These calculated values have been blurred a little, so none is exact

Q: What does approximate HSE06 hybrid DFT give for a defect pair of N on the O site and Al on the Hf site (NO–AlHf) in polar orthorhombic hafnium(IV) oxide [No. 29]?
A: The transition level above valence band (+3/+1) is 2 eV.